Properties predicted by machine learning for known or invented materials

When rhombohedral Ba3Mg4Zn3P8 (space group R3, rhombohedral) is calculated with ML-DFT-r2SCAN, the bulk modulus is 57 GPa.
When V5W5Si6 (space group Amm2) is calculated with ML-DFT-r2SCAN, the bulk modulus is 244 GPa.
When trigonal MgCd3Sb8Si2Cl16 (space group P3m1, trigonal) is calculated with ML-r2SCAN+rVV10, the bulk modulus is 17.2 GPa.
We ran ML-DFT-r2SCAN on tetragonal Pr2RuAl4Si2 (space group I4/mmm, tetragonal) and found that its bulk modulus is 93 GPa.
We ran ML-r2SCAN+rVV10 on monoclinic Cs2Na4US6 (space group P21/c, monoclinic) and found that its bulk modulus is 26.5 GPa.
We ran ML-r2SCAN+rVV10 on Ag2Pd3TiSe6 (space group P-3m1) and found that its bulk modulus is 71 GPa.
We ran ML-DFT-PBEsol on orthorhombic TaVSi2 (space group Cmcm, orthorhombic) and found that its bulk modulus is 207 GPa.
We ran ML-r2SCAN+U on trigonal Co5O8 (space group P-3c1, trigonal) and found that its bulk modulus is 196 GPa.
When Ba4Ca3MgSe8 (space group P1) is calculated with ML-r2SCAN+rVV10, the bulk modulus is 44.7 GPa.
We ran ML-DFT-r2SCAN on monoclinic Rb4Gd3Pd3O10 (space group P21, monoclinic) and found that its bulk modulus is 74 GPa.
We ran ML-DFT-r2SCAN on orthorhombic BiInSeS2 (space group Pnma, orthorhombic) and found that its bulk modulus is 32.5 GPa.
When tetragonal Fe5Ca4 (space group P41212, tetragonal) is calculated with ML-DFT-PBEsol, the bulk modulus is 50.5 GPa.
When hexagonal BaNa2Ga2Al3 (space group P63/mmc, hexagonal) is calculated with ML-DFT-r2SCAN, the bulk modulus is 38.3 GPa.
We ran ML-DFT-r2SCAN on cubic SrNi4Cd (space group F-43m, cubic) and found that its bulk modulus is 109 GPa.
When Mg7Cd16RhSe16S8 (space group P1) is calculated with ML-r2SCAN+rVV10, the bulk modulus is 54 GPa.
When tetragonal Ta32SiC24N7 (space group I-4, tetragonal) is calculated with ML-DFT-PBEsol, the bulk modulus is 328 GPa.
We ran ML-DFT-r2SCAN on Hf5Ti3Ga4As6 (space group Imm2) and found that its bulk modulus is 128 GPa.
When monoclinic Cd2V2O7 (space group C2/m, monoclinic) is calculated with ML-DFT-r2SCAN, the bulk modulus is 104 GPa.
When tetragonal BaCd2Cu2Se5 (space group P-4m2, tetragonal) is calculated with ML-r2SCAN+rVV10, the bulk modulus is 55 GPa.
We ran ML-DFT-r2SCAN on tetragonal Ti8In4Tc4Bi2Ir (space group P4/mmm, tetragonal) and found that its bulk modulus is 99 GPa.
When tetragonal PdRu2Pt28Rh (space group I4/mmm, tetragonal) is calculated with ML-DFT-r2SCAN, the bulk modulus is 267 GPa.
When AlPd2F8 (space group C2/m) is calculated with ML-r2SCAN+U, the bulk modulus is 61 GPa.
We ran ML-r2SCAN+rVV10 on cubic Fr2LiDyBr6 (space group Fm-3m, cubic) and found that its bulk modulus is 22.8 GPa.
We ran ML-DFT-r2SCAN on triclinic K5GeO3(NH)(NH2) (space group P1, triclinic) and found that its bulk modulus is 25.8 GPa.